# Learned estimates of DFT results for possibly hypothetical materials

At the ML-DFT-r2SCAN level, amorphous ZnO0.632N0.246 (remark: a learned potential made the glass) shows a static dielectric constant of 13.5. According to ML-r2SCAN+rVV10, InV2TaC2 (P63/mmc) has a bulk modulus of 195 GPa. At the ML-r2SCAN+U level, Pa4SrO10 (I4/mmm) shows a formation energy of -3.90 eV/atom. At the ML-DFT-r2SCAN level, the (111) surface of Pd7Cu (Fm-3m) shows a work function of 5.14 eV.